Estimates, from a fitted model

Each compound, then its ML-estimated fundamental gap [eV]
NaZn2BBr2O3, 5.9
RbB5PbO9, 3.1
Al0.432Fe0.048Ga1.46In0.06O3, 4.5
Pr8Ta3In3I2O23, 3.6
RbTa2In2BiO10, 3.3
Cd0.15Pb0.85S, 1.1
monoclinic Ge0.03TePb0.97O4 (#14), 3.3
Tl4SbAs3Se7, 1.2